AgZn$_2$ScTe$_4$ (I$\bar{4}$2m), V$_\text{Sc}$; ML-HSE06 (remark: further charges may be stable); charge-state transition level (0/-) referenced to the VBM: 0.63 eV
O (P3$_1$21), H$_\text{i}$; ML-r2SCAN+rVV10 with HSE06 band edges (remark: further charges may be stable); charge-state transition level (0/-) referenced to the VBM: 3.02 eV
Ti$_2$N$_2$O (Cmc2$_1$), V$_\text{O}$; ML-PBE0 (remark: further charges may be stable); charge-state transition level (0/-) referenced to the VBM: 2.37 eV
BiAgPtS3 (P212121), Pt on Ag's site; ML-HSE06 (remark: further charges may be stable); charge-state transition level (0/-) referenced to the VBM: 0.80 eV
YAgSeS (Cmm2), F$_\text{S}$; ML-HSE06 (remark: further charges may be stable); charge-state transition level (0/-) referenced to the VBM: 1.81 eV
BaAgP (P-62m), Ag vacancy; ML-r2SCAN with HSE06 band edges (remark: further charges may be stable); charge-state transition level (0/-) referenced to the VBM: 0.00 eV
CuAl$_2$Sb$_2$O$_7$ (R32), W$_\text{Sb}$; ML-HSE06 (remark: further charges may be stable); charge-state transition level (0/-) referenced to the VBM: 2.80 eV
Ag$_2$Al$_2$Se$_3$S (C2), N$_\text{Se}$; ML-HSE06 (remark: further charges may be stable); charge-state transition level (0/-) referenced to the VBM: 0.34 eV
P$_4$Se$_9$ (Pca2$_1$), V$_\text{Se}$; ML-HSE06 (remark: further charges may be stable); charge-state transition level (0/-) referenced to the VBM: 2.05 eV
BiScTe3 (R3m), Mg on Sc's site; ML-r2SCAN+rVV10 with HSE06 band edges (remark: further charges may be stable); charge-state transition level (0/-) referenced to the VBM: 0.00 eV
Ba3(BO3)Sb (P63/mmc), Sb on O's site; ML-r2SCAN with HSE06 band edges (remark: further charges may be stable); charge-state transition level (0/-) referenced to the VBM: 1.04 eV
GaGeTe (R$\bar{3}$m), N$_\text{Te}$; ML-HSE06 (remark: further charges may be stable); charge-state transition level (0/-) referenced to the VBM: 0.04 eV
Cd2GeSiAs4 (I-4), Al on Ge's site; ML-HSE06 (remark: further charges may be stable); charge-state transition level (0/-) referenced to the VBM: 0.01 eV
C$_{18}$H$_{16}$BrNO$_2$ (P$\bar{1}$), Se$_\text{Br}$; ML-r2SCAN with HSE06 band edges (remark: further charges may be stable); charge-state transition level (0/-) referenced to the VBM: 2.38 eV
KY$_3$F$_{10}$ (Fm$\bar{3}$m), Zr$_\text{Y}$; ML-HSE06 (remark: further charges may be stable); charge-state transition level (0/-) referenced to the VBM: 8.42 eV
tetragonal Ba$_2$MgSi$_2$O$_7$, C$_\text{O}$; ML-HSE06 (remark: further charges may be stable); charge-state transition level (0/-) referenced to the VBM: 3.66 eV
Ca$_3$Ti$_2$O$_7$ (Cmc2$_1$), P$_\text{Ti}$; ML-r2SCAN with HSE06 band edges (remark: further charges may be stable); charge-state transition level (0/-) referenced to the VBM: 4.03 eV
Ca2Bi2O5 (P-3m1), Pb on Bi's site; ML-HSE06 (remark: further charges may be stable); charge-state transition level (0/-) referenced to the VBM: 0.85 eV
K4SnO4 (P-1), N on O's site; ML-HSE06 (remark: further charges may be stable); charge-state transition level (0/-) referenced to the VBM: 3.05 eV
MnPaO$_4$ (I4$_1$md), Co$_\text{Pa}$; ML-r2SCAN with HSE06 band edges (remark: further charges may be stable); charge-state transition level (0/-) referenced to the VBM: 0.70 eV
PtSnSe (Pca2$_1$), N$_\text{Se}$; ML-r2SCAN with HSE06 band edges (remark: further charges may be stable); charge-state transition level (0/-) referenced to the VBM: 0.49 eV
rhombohedral Pb2S6SrU (R3), vacancy on the uranium sublattice; ML-r2SCAN with HSE06 band edges (remark: further charges may be stable); charge-state transition level (0/-) referenced to the VBM: 0.84 eV
Al$_4$SiO$_8$ (C2/m), N$_\text{O}$; ML-HSE06 (remark: further charges may be stable); charge-state transition level (0/-) referenced to the VBM: 2.14 eV
Zr$_3$GeO$_8$ (P1), Au$_\text{Zr}$; ML-HSE06 (remark: further charges may be stable); charge-state transition level (0/-) referenced to the VBM: 1.72 eV
W$_3$Te$_2$Se$_4$ (P$\bar{6}$m2), Zr$_\text{W}$; ML-r2SCAN+rVV10 with HSE06 band edges (remark: further charges may be stable); charge-state transition level (0/-) referenced to the VBM: 0.25 eV
V$_4$Rh$_5$Sb$_5$ (I$\bar{4}$), v$_\text{Rh}$; ML-HSE06 (remark: further charges may be stable); charge-state transition level (0/-) referenced to the VBM: 0.72 eV
Mg$_4$P$_6$N$_{12}$Se (I$\bar{4}$3m), Li$_\text{Mg}$; ML-HSE06 (remark: further charges may be stable); charge-state transition level (0/-) referenced to the VBM: 0.83 eV
Cu2HgSiTe4 (I-42m), Cu on Hg's site; ML-DD-RSH-CAM (remark: further charges may be stable); charge-state transition level (0/-) referenced to the VBM: 0.02 eV
K$_2$CO$_3$ (C2/c), Si$_\text{O}$; ML-r2SCAN with HSE06 band edges (remark: further charges may be stable); charge-state transition level (0/-) referenced to the VBM: 3.91 eV
Cs$_3$LiAg$_2$Bi$_2$ (C2/m), V$_\text{Cs}$; ML-DD-RSH-CAM (remark: further charges may be stable); charge-state transition level (0/-) referenced to the VBM: 0.19 eV
Ba$_2$CaTeO$_6$ (Fm$\bar{3}$m), Zr$_\text{Ba}$; ML-r2SCAN with HSE06 band edges (remark: further charges may be stable); charge-state transition level (0/-) referenced to the VBM: 4.46 eV
Ga$_2$Al$_2$As$_2$O$_9$ (Pbam), vanadium replacing arsenic; ML-r2SCAN with HSE06 band edges (remark: further charges may be stable); charge-state transition level (0/-) referenced to the VBM: 3.95 eV